Estimated by a model fitted to DFT

ML-estimated r²SCAN+rVV10 run on NdAlO₃(101̄1)/La₄Ti₃O₁₂(011̄2) interface finished: work of separation = 2.33 J/m²
ML-estimated r²SCAN+rVV10 run on I4/mcm Hf2Si(001) on I4/mcm Zr2Si(001) finished: work of separation = 5.04 J/m²